crystal & space group & system & method & work function [eV] \\
\hline
orthorhombic Th₅GeS₄ & Immm & (103) slab & ML-r2SCAN & 2.64 \\